This document contains no calculations or measurements, only machine-learned estimates of what each named method would give. Some random noise has been added.

The ML-HSE functional places the binding energy (positive if they attract) (between neutral defects) for a defect pair of niobium replacing calcium and an interstitial ruthenium atom (Nb_Ca–Ru_i) in CaF2 (Fm-3m) at about 2.4 eV.
This section concerns the complex formed by an interstitial zinc atom and antimony on the oxygen site (Zn(i)–Sb(O)) in bixbyite indium(III) oxide, whose pair binding energy for neutral defects (energy released on pairing) in ML-HSE is 0.5 eV.
We consider C on N's site next to interstitial Cr in beta-Si3N4 (P63/m), for which the ML-HSE E_b (positive means attraction) for neutral defects is 4.4 eV.
Q: What is the ML-r2SCAN+rVV10 work of separation (relaxed, with the impurity staying on whichever surface gives the lower energy) for an overlayer of Pt (001) on MgO (110) with 6.0 atoms of oxygen per square nanometre at the buried interface (remark: this method failed a lab check: a work of adhesion's change between two substrates)? A: 2.2 J/m2.
Question: For a single niobium interstitial located at the Si (100)/LaCu₂ boundary (remark: an idealized interface), what is the segregation energy (energy change on moving the dopant from inside the semiconductor to its most stable interface site) in ML-r²SCAN? Answer: -2.5 eV.
